- orthorhombic Au3MnIn2Sb3 (space group Imm2, orthorhombic): ML-DFT-r2SCAN bulk modulus K 75 GPa
- monoclinic Nd5AsO5 (space group C2/m, monoclinic): ML-DFT-r2SCAN bulk modulus K 102 GPa
- hexagonal ZnTi36Si17C18 (space group P-6m2, hexagonal): ML-DFT-r2SCAN bulk modulus K 175 GPa
- BaCu2O4 (space group Imma): ML-r²SCAN+U bulk modulus K 65 GPa
- KTlSe (space group Pnma): ML-r²SCAN+rVV10 bulk modulus K 19.4 GPa
- rhombohedral Pt5Sn4Fe9La3 (space group R-3m, rhombohedral): ML-DFT-r2SCAN bulk modulus K 117 GPa
- monoclinic PdAsO4 (space group Cm, monoclinic): ML-DFT-r2SCAN bulk modulus K 91 GPa
- trigonal ordered AlZn0.5Cd0.5CuGe (space group P-3m1, trigonal): ML-DFT-r2SCAN bulk modulus K 83 GPa